Estimates, from a fitted model

For each compound: ML-estimated lattice thermal conductivity [W/(m K)]; ML-estimated volume per atom [Å³ per atom]; ML-estimated ΔH_f [eV per atom]
Pr0.9Fe4Sn0.96Sb11.04 = 1.25 22.5 -0.22
KCe2I5 [P21/c] = 0.62 40.4 -1.7
ZnK2GeTe4 = 0.63 32.1 -0.70
Ag3Ta2Rb3O8 = 1.40 18.39 -2.0
Cu0.01Bi2TeV0.01Se1.99 = 0.74 30.0 -0.26
CoSi2Te = 10.0 17.70 -0.28
Pt9Mn2Sm = 3.13 15.91 -0.51
NiSb8Ru3 [Pnnm, no. 58] = 4.23 21.2 -0.20